Estimates, from a fitted model

Columns: ML-estimated atomic volume Ω [Å³]; ML-estimated Young modulus [GPa]
Ca$_2$B$_8$Ru$_7$: 11.8 261
Sr$_2$TiGeO$_6$: 11.5 258
GdSbSe: 26 91
Cs$_2$Mo$_3$Se$_3$O$_{16}$: 16.2 49.3
Mn2AsBrO4: 15.3 71
Si4RuClO4: 16.7 91
Sc$_6$ZnPb$_5$Se$_{15}$: 25 68
CuSnGeSe: 22 62
K$_2$VOBr$_2$F$_5$: 19.3 20.5
Sr2Yb5 (space group C2/c): 44 21.5
CoAsH5Na4N2O4: 11.6 44.3
Li$_3$MoFO$_3$: 9.4 137
NaSeNO3F4: 13.9 22.1
KHg$_2$IO$_2$ (space group P6$_2$22): 24 33.1
Sr$_2$Au$_3$Ge$_4$Sn: 22 75
KBiCl$_3$O$_3$F: 21 27.6